Approximate values from a learned model for materials that may not exist (not simulated directly)

Tb3Al2 (P42/mnm) was studied in ML-r2SCAN, where its elastic modulus c13 equals 37 GPa.
Within ML-r2SCAN, SnZrTe4 (#65) is found to have an elastic modulus c13 of 19 GPa.
Within ML-r2SCAN, SrRh2ZnIn (I-4m2) is found to have an elastic modulus c13 of 85 GPa.
Ba4Sr2CaIn4 (#156) was studied in ML-r2SCAN, where its elastic modulus c13 equals 10 GPa.
Within ML-r2SCAN, DyMg2Ir3 (P-3m1) is found to have an elastic modulus c13 of 97 GPa.
RbSnS4 (#14) was studied in ML-r²SCAN+rVV10, where its elastic modulus c13 equals 14 GPa.
Within ML-r2SCAN, Mn2NiPt (#59) is found to have an elastic modulus c13 of 105 GPa.
Cr2MnZnN (#38) was studied in ML-r2SCAN, where its elastic modulus c13 equals 59 GPa.
Within ML-r2SCAN, Ca2PbS3 (#164) is found to have an elastic modulus c13 of 42 GPa.
ScTiHf4Al2 (I41/amd) was studied in ML-r2SCAN, where its elastic modulus c13 equals 75 GPa.
VGaZn (#141) was studied in ML-r2SCAN, where its elastic modulus c13 equals 66 GPa.
Within ML-r2SCAN, Fe8B2W5C3 (#15) is found to have an elastic modulus c13 of 164 GPa.
BaAg4Te2 (#65) was studied in ML-r2SCAN, where its elastic modulus c13 equals 36 GPa.
Within ML-r²SCAN+rVV10, Ag2FeLaSe4 (#31) is found to have an elastic modulus c13 of 43 GPa.
Within ML-r2SCAN, Pd5Al (R32) is found to have an elastic modulus c13 of 133 GPa.
Within ML-r²SCAN+rVV10, Lu2GeS (#141) is found to have an elastic modulus c13 of 34 GPa.
Within ML-r2SCAN, BaAuInGe2 (#107) is found to have an elastic modulus c13 of 46 GPa.
Within ML-r2SCAN, Mn4Al28Ga7Cu (#12) is found to have an elastic modulus c13 of 50 GPa.
Within ML-r2SCAN, Ni2TiSn4 (#166) is found to have an elastic modulus c13 of 60 GPa.
Sc4FeRu (Amm2) was studied in ML-r2SCAN, where its elastic modulus c13 equals 55 GPa.
SrFe2Zn3 (#191) was studied in ML-r2SCAN, where its elastic modulus c13 equals 48 GPa.
Li3O2(CO3)2 (P21/c) was studied in ML-r2SCAN, where its elastic modulus c13 equals 24 GPa.
Within ML-r2SCAN, NpAl4 (#74) is found to have an elastic modulus c13 of 46 GPa.
Sr2MnMo3Li4 (P-4m2) was studied in ML-r2SCAN, where its elastic modulus c13 equals 21 GPa.